Estimated by a model fitted to DFT

Formula, Method, Remark, Result
FeNi (101)/ZrGe₂ (021) stack, ML-r²SCAN+rVV10, -, separation work 2.8 J m⁻²
LiF (001) (rock salt type) covered by Na (110), ML-r²SCAN+rVV10, this method failed a lab check: a work of adhesion's change between two substrates, ideal work of separation (W_sep) 0.2 J m⁻²
P42/mnm GeO2(110) on P4/nmm SrHBr(001), ML-r²SCAN+rVV10, -, separation work 0.3 J m⁻²
HfGe₂ (001)/CuAl₂ (101) stack, ML-r²SCAN+rVV10, -, separation work 2.1 J m⁻²
SrPd₅ (101̄0)/MgV₂O₆ (101̄) stack, ML-r²SCAN+rVV10, this method failed a lab check: work of separation, separation work 1.3 J m⁻²
SrTiO₃ (100)/Cu₂WS₄ (001) stack, ML-r²SCAN+rVV10, -, separation work 0.5 J m⁻²
Ca₂Si (001)/wurtzite CuI (112̄0) stack, ML-r²SCAN+rVV10, -, separation work 1.1 J m⁻²
AuSn (101̄1)/ZnPdF₆ (123̄2) stack, ML-r²SCAN+rVV10, this method failed a lab check: work of separation, separation work 2.4 J m⁻²
LaZn (110)/AuZn (110) stack, ML-r²SCAN+rVV10, -, separation work 2.4 J m⁻²
BeO (112̄0) (wurtzite type) covered by Ni (111), ML-r²SCAN+rVV10, this method failed a lab check: a work of adhesion's change between two substrates, ideal work of separation (W_sep) 0.9 J m⁻²
Ni₃S₂ (011̄2)/BiTi₈O₇ (010) stack, ML-r²SCAN+rVV10, -, separation work 2 J m⁻²
LaCuO₃ (112̄0)/IrO₂ (100) stack, ML-r²SCAN+rVV10, -, separation work 3.3 J m⁻²
Fd-3m La2Zr2O7(110) on Cc Cu2SnS3(010), ML-r²SCAN+rVV10, -, separation work 1 J m⁻²
Ag₃Sn (021)/BeSiN₂ (100) stack, ML-r²SCAN+rVV10, this method failed a lab check: work of separation, separation work 1.7 J m⁻²
Ti₄O₅ (001)/PbTe (100) stack, ML-r²SCAN+rVV10, this method failed a lab check: work of separation, separation work 0.8 J m⁻²
Pm-3m MgAg(100) on Pnma Sr3SiO(010), ML-r²SCAN+rVV10, this method failed a lab check: work of separation, separation work 1 J m⁻²